Surrogate-model predictions

Compound; Space group; Case; Functional; Migration barrier [eV]
SiC; F-43m; Ru migration by the interstitial mechanism, 3C, charge +1; surrogate HSE; 2.24